Estimated by a model fitted to DFT

ML-r2SCAN+rVV10 predicts that a Pm-3m ScAl3(111)/P3121 BaZnO2(0001) stack (remark: this method failed a lab check: work of separation) has a work of separation of 1.36 J/m².

ML-r2SCAN+rVV10 predicts that a P63mc BeO(10-10)/Pmc21 AlGaN2(110) [wurtzite (10-10)] stack has a work of separation of 1.1 J/m².

ML-r2SCAN+rVV10 predicts that a Fm-3m Co2MnAl(111)/I4/mmm Sr4As2O(110) stack (remark: this method failed a lab check: work of separation) has a work of separation of 1.36 J/m².

ML-r2SCAN+rVV10 gives an I41/a CaZnF4(101)/Pnnm FeAs2(001) stack a work of separation of 0.92 J/m².

ML-r2SCAN+rVV10 predicts that a R-3m B13C2(0001)/P6/mmm LaGa2(0001) stack has a work of separation of 3 J/m².

ML-r2SCAN+rVV10 gives a P212121 BeO2H2(001)/I-4 BPO4(100) stack a work of separation of 0.64 J/m².

ML-r2SCAN+rVV10 predicts that P4/mbm Nb3Si2(110) on Fm-3m VN(100) has a work of separation of 2.82 J/m².

ML-r2SCAN+rVV10 predicts that a R-3c InBO3(10-14)/P213 RuGe(100) stack has a work of separation of 0.88 J/m².

ML-r2SCAN+rVV10 gives a P63/mmc Zn(0001)/Pm-3m YPt3(111) stack a work of separation of 2.47 J/m².

ML-r2SCAN+rVV10 predicts that Fm-3m Cu(100) on Pbcn MgTe2O5(001) (remark: this method failed a lab check: work of separation) has a work of separation of 0.58 J/m².

ML-r2SCAN+rVV10 gives a Pnnm CrB4(101)/Pm-3m HoMg(100) stack a work of separation of 3.85 J/m².

ML-r2SCAN+rVV10 gives a P63/mmc Sm(0001)/Cmcm YGe(010) stack a work of separation of 2.25 J/m².

ML-r2SCAN+rVV10 gives a Fm-3m Rb2Se(110)/I-42m Cu2CdSnS4(001) stack a work of separation of 0.72 J/m².

ML-r2SCAN+rVV10 predicts that an I-42d CuBSe2(101)/I-42m Cu2ZnGeS4(001) stack has a work of separation of 0.76 J/m².

ML-r2SCAN+rVV10 predicts that Sn(100) on BaF2(110) (fluorite type) (remark: this method failed a lab check: a work of adhesion's change between two substrates) has a work of separation of 0.33 J/m².

ML-r2SCAN+rVV10 gives a Pnma NiSi(001)/P63/mmc Zr(0001) stack a work of separation of 4.49 J/m².